Estimates from a network trained on simulations for possibly hypothetical materials:

At the ML model of a dielectric-dependent hybrid+SOC level, the K0.5Ag0.5NbO3/Ba0.5Pb0.5Zr0.5Ge0.5O3 heterojunction grown on KTaO3(001) (remark: this method failed a lab check) shows a hole barrier from the first layer into the second of -0.2 eV.
At the ML model of a dielectric-dependent hybrid+SOC level, the Ba0.5Sr0.5TiO3/barium titanate heterojunction grown on KTaO3(001) (remark: this method failed a lab check) shows a hole barrier from the first layer into the second of 0.0 eV.
At the ML model of a dielectric-dependent hybrid+SOC level, the β-(Al0.625Ga0.375)2O3/β-Al1.25In0.5Ga0.25O3 heterojunction grown on β-Al0.75In0.25GaO3(001) (remark: this method failed a lab check) shows a hole barrier from the first layer into the second of -0.1 eV.
At the ML model of a dielectric-dependent hybrid+SOC level, the calcium stannate/lead metastannate heterojunction grown on SrTiO3(001) (remark: this method failed a lab check) shows a hole barrier from the first layer into the second of -1.3 eV.
At the ML model of a dielectric-dependent hybrid+SOC level, the calcium stannate/SrZr0.75Hf0.25O3 heterojunction grown on LSAT(001) (remark: this method failed a lab check) shows a hole barrier from the first layer into the second of -0.4 eV.
According to an ML model of a dielectric-dependent hybrid+SOC, the strontium stannate/SrSn0.25Ti0.75O3 heterojunction grown on NaTa0.75Nb0.25O3(001) (remark: this method failed a lab check) has a hole barrier from the first layer into the second of -0.7 eV.
According to an ML model of a dielectric-dependent hybrid+SOC, the La0.5Bi0.5InO3/lanthanum aluminate heterojunction grown on LaIn0.5Lu0.5O3(001) (remark: this method failed a lab check) has a hole barrier from the first layer into the second of 0.3 eV.
According to an ML model of a dielectric-dependent hybrid+SOC, the CaZr0.25Sn0.75O3/lead titanate heterojunction grown on KTaO3(001) (remark: this method failed a lab check) has a hole barrier from the first layer into the second of -1.8 eV.
According to an ML model of a dielectric-dependent hybrid+SOC, PbHfO3/Na0.5Ag0.5TaO3 on KTaO3(001) (remark: this method failed a lab check) has a hole barrier from the first layer into the second of 0.4 eV.
At the ML model of a dielectric-dependent hybrid+SOC level, the β-AlGaO3/β-Al0.75In0.25GaO3 heterojunction grown on β-Al1.25In0.25Ga0.5O3(010) (remark: this method failed a lab check) shows a hole barrier from the first layer into the second of 0.0 eV.
According to an ML model of a dielectric-dependent hybrid+SOC, Sr0.5Ca0.5TiO3/PbTiO3 on BaTiO3(001) (remark: this method failed a lab check) has a hole barrier from the first layer into the second of -1.0 eV.
At the ML model of a dielectric-dependent hybrid+SOC level, the lanthanum scandate/strontium stannate heterojunction grown on SrTiO3(001) (remark: this method failed a lab check) shows a hole barrier from the first layer into the second of 0.8 eV.
At the ML model of a dielectric-dependent hybrid+SOC level, β-Al1.5In0.25Ga0.25O3/β-Al1.25In0.25Ga0.5O3 on β-Ga2O3(001) (remark: this method failed a lab check) shows a hole barrier from the first layer into the second of -0.1 eV.
At the ML model of a dielectric-dependent hybrid+SOC level, AgNbO3/LaAl0.5Sc0.5O3 on Ba0.5Pb0.5TiO3(001) (remark: this method failed a lab check) shows a hole barrier from the first layer into the second of 0.9 eV.
At the ML model of a dielectric-dependent hybrid+SOC level, LaScO3/SrSn0.75Ti0.25O3 on SrSn0.75Ti0.25O3(001) (remark: this method failed a lab check) shows a hole barrier from the first layer into the second of 0.4 eV.
At the ML model of a dielectric-dependent hybrid+SOC level, SrZr0.25Sn0.75O3/CaHfO3 on LaInO3(001) (remark: this method failed a lab check) shows a hole barrier from the first layer into the second of -0.2 eV.